These notes report only estimates from a machine-learned model of what the named methods would give, not calculations or measurements. Some random noise has been added.

In this work, the pair binding energy for substitutional In on the Ge site adjacent to the C_i defect in SiGe, ordered as zinc blende (the real alloy is random) (remark: all defects neutral) at the ML-predicted HSE06 level is 1.0 eV.
Modelling interstitial Na attached to the dopant-decorated vacancy S3V in Ge with ML-predicted HSE06, one finds that the incremental binding energy (separate cluster and interstitial minus the combined complex, all neutral) is about 2.3 eV.
At the ML-predicted HSE06 level, the sequential binding energy (energy with which the preformed neutral cluster holds one further neutral interstitial) for a single F interstitial bound to a complex of one vacancy and one Te on adjoining lattice sites in Si (Fd-3m) is 2.2 eV.
The table lists the ML-predicted HSE06 neutral-state binding energy for an interstitial Cl atom and Re substituting for Si in adjacent positions in the silicon lattice as about 1.8 eV.
For C on a host lattice site and Nb on the Si sublattice in adjacent positions in the Si lattice (remark: all defects neutral), ML-predicted HSE06 gives the defect-pair binding energy as 1.13 eV.
With the ML-predicted HSE06 functional, the pair binding energy for the nearest-neighbour pair of a single Pd atom replacing Si and a single Au interstitial in SiGe, ordered as zinc blende (the real alloy is random) (remark: all defects neutral) works out to 1.87 eV.
Turning to a defect pair in SiGe, ordered as zinc blende (the real alloy is random) with the Mg_Ge substitutional defect next to Ba substituting for Ge (remark: all defects neutral), the ML-predicted HSE06 pairwise binding energy amounts to 2.12 eV.
For a system consisting of a single Mn atom replacing Si with a single O atom replacing Si as its nearest neighbour in Si (Fd-3m), the ML-predicted HSE06 neutral binding energy (referenced to the two isolated neutral defects, positive if pairing is favoured) is about 1.7 eV.
Within ML-predicted HSE06, the defect binding energy (pair and separate parts all uncharged, positive means bound) for a defect pair in SiGe with substitutional F on the Si site next to substitutional Ni on the Ge site comes to 1.7 eV.
Density functional theory with ML-predicted HSE06 puts the defect binding energy (pair and separate parts all uncharged, positive means bound) for a pair of adjacent defects in silicon comprising Zr at a site normally held by Si and Te occupying one Si site at 1.85 eV.
In ML-predicted HSE06, the binding energy (neutral pair relative to its separate neutral parts, positive if bound) associated with the first-neighbour pair formed by a single Fe atom replacing Si and one Mn atom in place of a host Si atom in SiGe, ordered as zinc blende (the real alloy is random) is about 0.5 eV.
